ML estimates for real and hypothetical materials (not first-principles results):

orthorhombic cesium actinium fluoride Cs2AcF5 [No. 62] | ML-HSE06 hybrid DFT | electronic permittivity: 2.2
triclinic ScGa3Ni2W2O12 [No. 2] | ML-HSE06 hybrid DFT | electronic permittivity: 4.9
monoclinic K2WTe4O12 [No. 15] | ML-r2SCAN meta-GGA | electronic permittivity by r2SCAN: 3.9
rhombohedral PbFe3(PO4)(SeO4)(OH)6 [No. 160] | ML-r²SCAN+U and HSE06 | electronic permittivity: 3.6
triclinic La2SiO4 [No. 2] | ML-r2SCAN meta-GGA | electronic permittivity: 5.2
CeAsO4 [P21/c] | ML-r2SCAN meta-GGA | electronic permittivity by r2SCAN: 3.9
monoclinic CaSiAs2 [No. 5] | ML-r2SCAN meta-GGA | electronic permittivity by r2SCAN: 10
triclinic cesium rubidium titanium oxide Cs2Rb2TiO4 [No. 2] | ML-r2SCAN meta-GGA | electronic permittivity by r2SCAN: 2.9
CaGaReGeP2O13 [C2/c] | ML-r2SCAN meta-GGA | electronic permittivity: 3.3
monoclinic potassium magnesium vanadium oxide K2MgV2O7 [No. 4] | ML-HSE06 hybrid DFT | electronic permittivity: 2.7
trigonal silver cobalt fluoride AgCo2F9 [No. 147] | ML-r²SCAN+U and HSE06 | electronic permittivity: 3.8
orthorhombic tin(II) iodide (SnI2) [No. 63] | ML-r2SCAN meta-GGA | electronic permittivity by r2SCAN: 7.0
trigonal Sr4Pb4Br7ClF8 [No. 143] | ML-r2SCAN meta-GGA | electronic permittivity by r2SCAN: 3.7
Bi2ZrO5 [Cmc21] | ML-r2SCAN meta-GGA | electronic permittivity: 5.0
monoclinic CaGeO2 [No. 12] | ML-r2SCAN meta-GGA | electronic permittivity by r2SCAN: 4.6
tetragonal yttrium scandium aluminum oxide YScAl2O6 [No. 88] | ML-HSE06 hybrid DFT | electronic permittivity: 3.5
orthorhombic LiGaGeSe4 [No. 25] | ML-HSE06 hybrid DFT | electronic permittivity: 5.8
orthorhombic lithium calcium tantalum oxide Li2CaTa2O7 [No. 63] | ML-r2SCAN meta-GGA | electronic permittivity by r2SCAN: 4.2
Sb(LuF4)F4 [Cmcm] | ML-r2SCAN meta-GGA | electronic permittivity by r2SCAN: 2.2
orthorhombic potassium copper protactinium sulfide KCuPaS3 [No. 63] | ML-HSE06 hybrid DFT | electronic permittivity: 5.1
triclinic niobium rubidium fluoride NbRbF6 [No. 2] | ML-HSE06 hybrid DFT | electronic permittivity: 2.1
RuTeSe [Pca21] | ML-r2SCAN meta-GGA | electronic permittivity: 17
orthorhombic magnesium iron oxide MgFeO2 [No. 59] | ML-HSE06 hybrid DFT | electronic permittivity: 4.0
RbSnBi [Pnma] | ML-r2SCAN meta-GGA | electronic permittivity by r2SCAN: 9
monoclinic SnCdOCl2 [No. 14] | ML-HSE06 hybrid DFT | electronic permittivity: 3.9
triclinic InGaBi6Se6S6 [No. 2] | ML-r2SCAN meta-GGA | electronic permittivity by r2SCAN: 12
monoclinic Cs2CuH4Br10 [No. 14] | ML-r²SCAN+U and HSE06 | electronic permittivity: 3.7
monoclinic potassium disilicate (K2Si2O5) [No. 14] | ML-HSE06 hybrid DFT | electronic permittivity: 2.3
tetragonal NaLuOTe [No. 129] | ML-r2SCAN meta-GGA | electronic permittivity by r2SCAN: 5.6
monoclinic thallium gallium oxide TlGaO3 [No. 3] | ML-HSE06 hybrid DFT | electronic permittivity: 5.0
orthorhombic Rb2GeS2 [No. 36] | ML-HSE06 hybrid DFT | electronic permittivity: 4.1
Rb2Lu4Hf8PN17 [P1] | ML-r2SCAN meta-GGA | electronic permittivity by r2SCAN: 6.2